A fitted model's guesses for known or invented materials (not simulated directly):

CdSc2(P2O7)2 (P-1)
functional: ML-r2SCAN with spin–orbit coupling
valence-band spin-splitting constant: 0.0000 eV Å

orthorhombic Al$_{3}$AuNb$_{3}$ (Fmmm)
functional: ML-DFT (r2SCAN)
crystallographic density D$_{x}$: 7.95 g/cm^3

orthorhombic Cu$_{12}$Zn$_{3}$LaSi$_{2}$ (Cmc2$_{1}$)
functional: ML-DFT (r2SCAN)
unscreened Drude plasma energy: 3.90 eV

trigonal PdCu$_{6}$InY$_{4}$ (P$\bar{3}$1m)
functional: ML-DFT (r2SCAN)
ε′(633 nm): -5.1

monoclinic CuBa$_{2}$As$_{2}$ (C2/m)
functional: ML-DFT (r2SCAN)
ε$_{2}$^inter(5 eV): 6.87

monoclinic Eu$_{3}$Te$_{2}$Se (C2)
functional: ML-r2SCAN+rVV10
C$_{11}$: 79 GPa

tetragonal Sc$_{2}$CdBaF$_{10}$ (I4/mmm)
functional: ML-DFT (r2SCAN)
width of the largest phonon bandgap: 8 1/cm

tetragonal AgSrGe (P4/nmm)
functional: ML-DFT (r2SCAN)
lateral contraction ratio ν: 0.272